Machine-learning estimates, not calculations

## AlN (aluminum nitride), K–Na defect pair (K_i–Na_i)
surrogate HSE06 hybrid DFT results
binding energy of the complex (> 0 is attractive) for E_F at the CBM: 1.17 eV

## 2H-tungsten diselenide [P63/mmc, hexagonal], Ge–Sn defect pair (GeW–SnW)
ML-estimated HSE06 hybrid DFT results
binding energy of the complex (> 0 is attractive) for Ge_W′ + Sn_W′′ → (Ge_W-Sn_W)′′′: -0.7 eV

## 4H-SiC [P63mc], Re on Si's site next to a vacancy of Si
surrogate HSE06 hybrid DFT results
binding energy of the complex (> 0 is attractive) for E_F at the CBM: 0.84 eV

## cubic zinc(II) sulfide, P–vacancy defect pair (PZn–VS)
ML-estimated HSE06 hybrid DFT results
remark: shallow levels aren't counted
transition level (+3/+1) below E_c: 2.49 eV

## hexagonal boron nitride, N–Cr defect pair (N_B–Cr_i)
ML-estimated HSE06 hybrid DFT results
remark: shallow levels aren't counted
acceptor level (0/-1) below E_c: 0.3 eV

## Co [P63/mmc], Si migration by the vacancy mechanism, hcp, on Co's site, paired with a vacancy of Co
ML-r2SCAN meta-GGA results
migration barrier: 0.81 eV

## monoclinic HfZrO4 (HZO) [Pc, monoclinic], Ag–Mg defect pair (AgZr–MgHf), alloy with ordered site occupancy
estimated HSE06 hybrid DFT results
remark: shallow levels aren't counted
transition level (-3/-4) above E_v: 2.09 eV

## CuAu-I ordered InGaAs2 [P-4m2, tetragonal], Zr–Cr defect pair (Zr_In–Cr_i), alloy with ordered site occupancy
ML-estimated HSE06 hybrid DFT results
binding energy of the complex (> 0 is attractive) for neutral pair from neutral constituents: -0.03 eV

## GaN (gallium(III) nitride), migration of the Pd interstitial, charge state +1
ML-HSE06 hybrid DFT results
migration barrier: 0.89 eV

## MgO (magnesia), Sc–Fe defect pair (Sc_Mg–Fe_i)
surrogate HSE06 hybrid DFT results
binding energy of the complex (> 0 is attractive) for neutral pair from neutral constituents: 0.53 eV

## alpha-quartz SiO2 [P3221], Ga on O's site next to Te on O's site
estimated HSE06 hybrid DFT results
remark: shallow levels aren't counted
double donor level (+2/+1) above E_v: 2.07 eV

## sinoite (disilicon dinitride oxide), Ag–In defect pair (AgSi–InSi)
estimated HSE06 hybrid DFT results
remark: shallow levels aren't counted
donor level (+1/0) above E_v: 0.26 eV

## alpha-Al2O3 [R-3c], Ta on Al's site next to interstitial Ni
estimated HSE06 hybrid DFT results
remark: shallow levels aren't counted
donor level (+1/0) above E_v: 5.71 eV

## zinc-blende CdTe [F-43m], As on Te's site next to F on Te's site
surrogate HSE06 hybrid DFT results
binding energy of the complex (> 0 is attractive) for As_Te′ + F_Te• → (As_Te-F_Te)×: 0.45 eV

## monoclinic HfO2 [P21/c], Zr on Hf's site next to interstitial H
surrogate HSE06 hybrid DFT results
binding energy of the complex (> 0 is attractive) for Zr_Hf× + H_i′ → (Zr_Hf-H_i)′: 0.11 eV

## Ge (germanium), Al–Cr defect pair (Al_Ge–Cr_i)
ML-HSE06 hybrid DFT results
binding energy of the complex (> 0 is attractive) for Al_Ge′ + Cr_i• → (Al_Ge-Cr_i)×: 0.58 eV

## tetragonal strontium titanium oxide, missing Sr atom next to vanadium at an interstitial site
ML-predicted HSE06 hybrid DFT results
binding energy of the complex (> 0 is attractive) for V_Sr′′ + vanadium_i• → (V_Sr-vanadium_i)′: 0.97 eV

## HfSiO4 [I41/amd], Ga on Si's site next to N on O's site
ML-HSE06 hybrid DFT results
binding energy of the complex (> 0 is attractive) for Ga_Si′ + N_O•••• → (Ga_Si-N_O)•••: 2.93 eV

## cubic CaF2 (calcium fluoride) [Fm-3m, cubic], Zr–O defect pair (Zr_Ca–O_i)
ML-predicted HSE06 hybrid DFT results
binding energy of the complex (> 0 is attractive) for Zr_Ca• + O_i′′ → (Zr_Ca-O_i)′: 1.48 eV

## beta-gallia, Sr–H defect pair (Sr_Ga–H_i)
ML-predicted HSE06 hybrid DFT results
binding energy of the complex (> 0 is attractive) for E_F at midgap: 0.74 eV

## C [Fd-3m], Si on C's site next to interstitial Cl
ML-estimated HSE06 hybrid DFT results
remark: shallow levels aren't counted
acceptor level (0/-1) above E_v: 4.19 eV

## molybdenite (molybdenum(IV) sulfide) [P63/mmc, hexagonal], Y–Li defect pair (Y_Mo–Li_i)
ML-estimated HSE06 hybrid DFT results
binding energy of the complex (> 0 is attractive) for Y_Mo′ + Li_i• → (Y_Mo-Li_i)×: 0.49 eV

## InP (indium(III) phosphide), Be–Li defect pair (Be_In–Li_i)
ML-predicted HSE06 hybrid DFT results
binding energy of the complex (> 0 is attractive) for Be_In′ + Li_i• → (Be_In-Li_i)×: 0.41 eV

## SnO [P4/nmm], Mn migration by the interstitial mechanism, tetragonal, charge +2
estimated HSE06 hybrid DFT results
migration barrier: 0.54 eV